Surrogate-model predictions for materials that may not exist

1. Cd1 Cu2 S2 Sn1 Te2 (space group C2, monoclinic), hydrogen at an interstitial site: an ML model of the study of a defect (r2SCAN, against HSE06's band edges) (remark: further charges may be stable) defect's formation energy in mid-gap, under the growth that favours it 1.43 eV